P21/c SrNb2O6(010) on Fddd Ag2SO4(011) | ML-r2SCAN+rVV10 | shortest interfacial contact distance: 2.2 angstrom
HgInON in Pca21 | ML-HSE06 | electronic polarisability: 10 Å³ per formula unit